Estimated by a model fitted to DFT

La(001) in contact with WSi-terminated W$_{5}$Si$_{3}$(110) was studied in estimated r2SCAN+rVV10 (remark: this method has passed no lab check, and failed one on pairs that react), where its work of separation equals 3.02 J/m².